Within ML-r2SCAN+rVV10, orthorhombic AgCuS(110) on top of tetragonal Ca4As2O(001) (remark: this method failed a lab check) is found to have a W_sep of 1.16 J m⁻².

cubic AgI(110) on top of SiO2(110) (I-42d) was studied in ML-r2SCAN+rVV10 (remark: this method failed a lab check), where its W_sep equals 0.78 J m⁻².

Within ML-r2SCAN+rVV10, cubic Ag(111) on top of monoclinic Pd7Se2(100), fit 2 (remark: this method failed a lab check) is found to have a W_sep of 2.31 J m⁻².

trigonal AgScSe2(10-10) on top of cubic TlBr(110) was studied in ML-r2SCAN+rVV10 (remark: this method failed a lab check), where its W_sep equals 0.57 J m⁻².

rhombohedral Mo3Te4(10-11) on top of hexagonal MoTe2(0001) was studied in ML-r2SCAN+rVV10 (remark: this method failed a lab check), where its W_sep equals 0.32 J m⁻².

cubic Ta(110) on top of cubic AlP(110) was studied in ML-r2SCAN+rVV10 (remark: this method failed a lab check), where its W_sep equals 2.96 J m⁻².

Within ML-r2SCAN+rVV10, monoclinic CuAl(11-2) on top of SiC(111)B (F-43m) (remark: this method failed a lab check) is found to have a W_sep of 3.60 J m⁻².

tetragonal RuO2(110) on top of cubic KZnF3(100) was studied in ML-r2SCAN+rVV10 (remark: this method failed a lab check), where its W_sep equals 1.13 J m⁻².

Fd-3m LaPt2(111) on Fm-3m Cu(110) was studied in ML-r2SCAN+rVV10 (remark: this method failed a lab check), where its W_sep equals 2.97 J m⁻².

Within ML-r2SCAN+rVV10, orthorhombic SnS(100) on top of tetragonal Bi2O2Te(103) (remark: this method failed a lab check) is found to have a W_sep of 0.50 J m⁻².

cubic Ir(111) on top of hexagonal Hf3Al3C5(0001) was studied in ML-r2SCAN+rVV10 (remark: this method failed a lab check), where its W_sep equals 4.57 J m⁻².

rhombohedral HgIn(11-20) on top of cubic CaF2(110) was studied in ML-r2SCAN+rVV10 (remark: this method failed a lab check), where its W_sep equals 0.41 J m⁻².